Machine-learning estimates, not calculations

We ran ML-r2SCAN+rVV10 on F-43m ScPtSb(110) on P42/mnm MgF2(100) and found that its work of separation is 0.56 J/m².

We ran ML-r2SCAN+rVV10 on P63/mmc Ti3AlC2(0001) on Im-3m Mo(100) and found that its work of separation is 4.24 J/m².

When Pna21 BeSiN2(100) covered by Ibam SiSe2(100) is calculated with ML-r2SCAN+rVV10, the work of separation is 0.43 J/m².

We ran ML-r2SCAN+rVV10 on Imma Ca3GeO(011) covered by R-3 CrGeTe3(0001) and found that its work of separation is 0.71 J/m².

We ran ML-r2SCAN+rVV10 on P63mc InN(0001)A covered by R-3m RbYS2(0001) and found that its work of separation is 0.28 J/m².

We ran ML-r2SCAN+rVV10 on C2/m HgCdO2(11-1) covered by P-6m2 MoP(10-10) (remark: this method failed a lab check: work of separation) and found that its work of separation is 1.46 J/m².

When P-6m2 WN(10-10) on Pbam PbZrO3(001) is calculated with ML-r2SCAN+rVV10 (remark: this method failed a lab check: work of separation), the work of separation is 1.87 J/m².

When Immm Nb3B4(001) covered by Pm-3m ScPd3(110) is calculated with ML-r2SCAN+rVV10, the work of separation is 3.99 J/m².

We ran ML-r2SCAN+rVV10 on P4/mmm NbIr(101) covered by Im-3m Mo(100) and found that its work of separation is 4.64 J/m².

We ran ML-r2SCAN+rVV10 on Pm-3m Ti3AlC(110) on Pm-3m NiAl(110) and found that its work of separation is 3.98 J/m².

We ran ML-r2SCAN+rVV10 on I4/mcm Mo5Si3(100) covered by I4/mcm Nb5Si3(100) and found that its work of separation is 5.92 J/m².

When P-3m1 Er2O2Se(0001) covered by I4/mcm Ta2Ni(211) is calculated with ML-r2SCAN+rVV10 (remark: this method failed a lab check: work of separation), the work of separation is 2.52 J/m².

When P4/mmm SrNb4O6(001) covered by P6/mmm CoSn(10-10) is calculated with ML-r2SCAN+rVV10, the work of separation is 1.46 J/m².

We ran ML-r2SCAN+rVV10 on Pm-3m SrHg(100) covered by Fm-3m Rh2P(100) and found that its work of separation is 3.24 J/m².

We ran ML-r2SCAN+rVV10 on Pnnm FeAs2(101) covered by Pm-3m TbMg(100) (remark: this method failed a lab check: work of separation) and found that its work of separation is 3.15 J/m².

When Fddd RuGa2(010) covered by P63/mmc Be(10-10) is calculated with ML-r2SCAN+rVV10 (remark: this method failed a lab check: work of separation), the work of separation is 3.05 J/m².

We ran ML-r2SCAN+rVV10 on P63/mmc AuSn(0001) covered by Ccce AuSn4(001) and found that its work of separation is 1.67 J/m².

When P6222 NbSi2(10-11) covered by I4/mmm TiGa3(001) is calculated with ML-r2SCAN+rVV10, the work of separation is 3.12 J/m².

We ran ML-r2SCAN+rVV10 on R3m MoS2(0001) covered by Fm-3m Rb2S(111) and found that its work of separation is 0.26 J/m².

We ran ML-r2SCAN+rVV10 on P212121 BaSiO3(001) covered by P-31m PbSb2O6(10-11) and found that its work of separation is 0.95 J/m².

When P63/mmc Mg(0001) on P2/c YTaO4(010) is calculated with ML-r2SCAN+rVV10 (remark: this method failed a lab check: work of separation), the work of separation is 0.63 J/m².

When I4/m Zr5Te4(110) on Fm-3m Pt(110) is calculated with ML-r2SCAN+rVV10, the work of separation is 3.01 J/m².

When Pmc21 ScAlN2(010) [wurtzite (10-10)] covered by F-43m BAs(110) is calculated with ML-r2SCAN+rVV10, the work of separation is 2.91 J/m².

When I4/m Hf5Te4(110) on Pm-3m Ti3InN(100) is calculated with ML-r2SCAN+rVV10, the work of separation is 1.62 J/m².

We ran ML-r2SCAN+rVV10 on P-3m1 Ni2In3(01-11) on F-43m ErNiSb(110) (remark: this method failed a lab check: work of separation) and found that its work of separation is 1.83 J/m².

We ran ML-r2SCAN+rVV10 on I-43d Sc4C3(110) covered by R-3m LiPb(10-11) (remark: this method failed a lab check: work of separation) and found that its work of separation is 1.87 J/m².

When P63/mmc InSe(0001) covered by P63/mmc ScTe(10-10) is calculated with ML-r2SCAN+rVV10 (remark: this method failed a lab check: work of separation), the work of separation is 0.16 J/m².

We ran ML-r2SCAN+rVV10 on Pnma YFeO3(001) covered by Pbam Bi2Al4O9(010) and found that its work of separation is 0.93 J/m².

We ran ML-r2SCAN+rVV10 on P4/nmm LaSF(001) covered by I4mm BaSrTi2O6(110) [perovskite (100)] and found that its work of separation is 1.07 J/m².

We ran ML-r2SCAN+rVV10 on Pm-3m SrTl(100) on Pnma SrCaSi(001) (remark: this method failed a lab check: work of separation) and found that its work of separation is 1.25 J/m².

When I4/mcm CuAl2(211) on F-43m ScNiBi(110) is calculated with ML-r2SCAN+rVV10 (remark: this method failed a lab check: work of separation), the work of separation is 2.04 J/m².

We ran ML-r2SCAN+rVV10 on Pm-3m RuAl(111) covered by C2/m Pt3Si(11-1) and found that its work of separation is 4.22 J/m².